crystal & method & remark & electron barrier [eV] \\
\hline
Mg3La/CdS(000-1) Schottky junction & ML-r²SCAN with HSE06 band edges & this method failed a lab check & -0.12 \\
ScZn/AlGaSb2(001) Schottky junction & ML-r²SCAN with HSE06 band edges & this method failed a lab check & 0.31 \\
Hf3Rh5/Ge(110) Schottky junction & ML-r²SCAN with HSE06 band edges & this method failed a lab check & 0.55 \\
PdCu/Si(110) Schottky junction & ML-r²SCAN with HSE06 band edges & this method failed a lab check & 0.58 \\
ErPt2/InAlAs2(001) Schottky junction & ML-r²SCAN with HSE06 band edges & this method failed a lab check; 4f levels left out & 0.38 \\
MoB/c-BN(001) Schottky junction & ML-r²SCAN with HSE06 band edges & this method failed a lab check & 3.13 \\
PdCoO2/Si(111) Schottky junction, with interfacial S & ML-r²SCAN with HSE06 band edges & this method failed a lab check & 0.17 \\
PdH/AlAs(110) Schottky junction & ML-r²SCAN with HSE06 band edges & this method failed a lab check & 0.92 \\
Nb3Ir/α-Ga2O3(11-20) Schottky junction & ML-r²SCAN with HSE06 band edges & this method failed a lab check & 0.51 \\
CrSi/Ge(001) Schottky junction & ML-r²SCAN with HSE06 band edges & this method failed a lab check & 0.58 \\
VCoSi on AlGaN2(0001) & ML-r²SCAN with HSE06 band edges & this method failed a lab check & 1.27 \\
ScNi2/O-terminated diamond(001) Schottky junction & ML-r²SCAN with HSE06 band edges & this method failed a lab check & 3.71 \\
VGe2/Si(111) Schottky junction & ML-r²SCAN with HSE06 band edges & this method failed a lab check & 0.51 \\
VRh/AlP(110) Schottky junction & ML-r²SCAN with HSE06 band edges & this method failed a lab check & 0.74 \\
VP/GaSb(110) Schottky junction & ML-r²SCAN with HSE06 band edges & this method failed a lab check & 0.39 \\
Ca on AlGaN2(0001) & ML-r²SCAN with HSE06 band edges & this method failed a lab check & 0.92 \\